# Predictions of a model fitted to DFT for materials that may not exist (not simulated directly)

formula, space group, system, method, remark, result
Ca2O5Te, #15, -, ML-r²SCAN, -, 44 component of the elastic stiffness tensor in Voigt notation 68 GPa
sodium fluoride, #187, -, ML-r²SCAN, -, electron effective mass along the c axis 0.6 mₑ
Ag2MgS2Se2Si, #5, "Ag vacancy (VAg), defect formation energy minimized over growth conditions", ML-r2SCAN with HSE06 band edges, further charges may be stable, ΔEf(q = 0) with the Fermi energy at the VBM 0.9 eV
Fe3Ni12Pd, #123, -, ML-r²SCAN, -, minimum reflectance of the dip 64 %
GaNTi2, #25, -, ML-r²SCAN, -, ρλ 18 ×10⁻¹⁶ Ω m²
Ag(001) on top of SnO2(100), -, -, ML-r2SCAN+rVV10, this method failed a lab check, work of adhesion (capped at twice the metal surface energy) 1.0 J/m²
CoTa4Ti3, #139, -, ML-r²SCAN, -, interband contribution to ε2 at 5 eV 12
LaMg15Sc5Bi2Ir, Pnma, -, ML-r²SCAN, -, interband contribution to ε2 at 5 eV 5.5
"NbN(100) [Fm-3m]/TiB2(10-12) [P6/mmm] stack, coincidence cell 2", -, -, ML-r2SCAN+rVV10, -, contact potential Vc -0.6 eV
Cu2Zr, #180, -, ML-r²SCAN, -, unscreened plasma energy of the conduction electrons 3.0 eV
Cu5Ni3Sc16, #160, -, ML-r²SCAN, -, Young's modulus (Y) 83 GPa
Rb2Sc3Mn9O24, P21, -, ML-r²SCAN, -, hole density-of-states effective mass 10 mₑ
BaMnScTa, #216, -, ML-r²SCAN, -, 11 component of the elastic stiffness tensor in Voigt notation 90 GPa
ordered Hf0.5Ti0.5Mo2W2C5, #82, -, ML-r²SCAN, -, energy of the lowest non-ferromagnetic order relative to the ferromagnetic state -2 meV per magnetic atom
Ca10Zn9Cu10Te6, Cmm2, -, ML-r²SCAN, -, transverse wave speed cT 2.4 km s⁻¹
La3O18Ta3TiZr2, #2, -, ML-r2SCAN shifted to the HSE06 gap, -, optical birefringence at 589 nm 0.08
CsGaH4, P212121, -, ML-r2SCAN+rVV10 and r2SCAN, -, frequency of the most intense IR-active phonon 1272 cm⁻¹
Li13Ga4, Pbam, -, ML-r²SCAN, -, longitudinal wave velocity 4.9 km s⁻¹
BiPd3Sn2, #63, -, ML-r²SCAN, -, reflectance at a wavelength of 550 nm 66 %
AgGa5Mg4, #123, -, ML-r²SCAN, -, N(EF) 0.33 per eV per atom
RbMn2CrPb3Cl14, P-31c, -, ML-r2SCAN+U+rVV10, -, basal-plane hole effective mass 7 mₑ
BrLaO6Sb2, #62, -, ML-r2SCAN with spin–orbit coupling, -, spin-splitting parameter α of the conduction band 0.000 eV Å
Al3RuSc2, #25, -, ML-r²SCAN, -, wavelength of the reflectance dip 465 nm
Ca2BeO3, Cmce, -, ML-r²SCAN, -, "Eg (r2SCAN, no SOC) 4.8 eV"